## Sc<sub>4</sub>IrPd<sub>2</sub>Bi (P-6m2)
ML-r²SCAN results
spin polarisation of the current: 2 %

## Mg<sub>3</sub>Cu<sub>3</sub>Sb<sub>4</sub>Te<sub>4</sub>Pt<sub>3</sub> (Cm)
ML-r²SCAN results
spin polarisation of the current: 9 %

## Mn6NiGe (I-43m)
ML-r²SCAN results
spin polarisation of the current: 9 %

## V<sub>3</sub>Fe<sub>5</sub>Ge<sub>2</sub> (P4/mbm)
ML-r²SCAN results
spin polarisation of the current: 15 %

## ZrCo4As12 (Im-3)
ML-r²SCAN results
spin polarisation of the current: 66 %

## LaCo<sub>4</sub>Cu (R-3m)
ML-r²SCAN results
spin polarisation of the current: 53 %

## Zr<sub>2</sub>PdCu (Cm)
ML-r²SCAN results
spin polarisation of the current: -2 %

## In<sub>2</sub>HfMn<sub>9</sub> (R-3m)
ML-r²SCAN results
spin polarisation of the current: 9 %

## La<sub>2</sub>IrPt<sub>3</sub>Pd<sub>4</sub> (P-4m2)
ML-r²SCAN results
spin polarisation of the current: 6 %

## Ti<sub>2</sub>CoCu (Imm2)
ML-r²SCAN results
spin polarisation of the current: 9 %

## ReCoNi3 (Cm)
ML-r²SCAN results
spin polarisation of the current: 16 %

## HfVAl2 (P4/mmm)
ML-r²SCAN results
spin polarisation of the current: -1 %

## FeNiS6 (C2/m)
ML-r²SCAN results
spin polarisation of the current: -15 %

## Ba<sub>4</sub>LuNi<sub>3</sub>O<sub>12</sub> (C2/m)
ML-r²SCAN results
spin polarisation of the current: 99 %

## Ca<sub>3</sub>Th<sub>3</sub>Ni<sub>2</sub>Sb (P2<sub>1</sub>/m)
ML-r²SCAN+rVV10 results
spin polarisation of the current: 0 %

## Zr<sub>4</sub>FeCoPdRu (Pm)
ML-r²SCAN results
spin polarisation of the current: 7 %

## Rh<sub>3</sub>Ir<sub>2</sub>Zn (P321)
ML-r²SCAN results
spin polarisation of the current: 1 %

## Mg3ZnNiMoC2 (Fmmm)
ML-r²SCAN results
spin polarisation of the current: 3 %

## Mn<sub>2</sub>TaGa (P4/mmm)
ML-r²SCAN results
spin polarisation of the current: 34 %

## MnNi<sub>2</sub>Zn<sub>2</sub> (C2/m)
ML-r²SCAN results
spin polarisation of the current: 64 %

## MgBe3Mn2 (P4/mmm)
ML-r²SCAN results
spin polarisation of the current: 33 %

## Y<sub>6</sub>Cu<sub>35</sub>Ag<sub>3</sub>Pt<sub>6</sub> (P2)
ML-r²SCAN results
spin polarisation of the current: 7 %

## GdNi18Pd2Au (Cm)
ML-r²SCAN results
spin polarisation of the current: 54 %

## V<sub>2</sub>InSnO<sub>6</sub> (R3)
ML-r²SCAN+U results
spin polarisation of the current: 100 %